Machine-learning estimates, not calculations

We ran surrogate hybrid DFT (HSE06) on an Ag–Mg defect pair (AgSi–MgSi) in 4H-silicon carbide and found that its binding energy (positive means attraction) for Ag_Si⁰ + Mg_Si⁻¹ → (Ag_Si–Mg_Si)⁻¹ is 0.36 eV.
When an Ag–Ba defect pair (AgHf–BaHf) in monoclinic hafnium oxide is calculated with ML-hybrid DFT (HSE06), the binding energy (positive means attraction) for Fermi energy at mid-gap is -0.67 eV.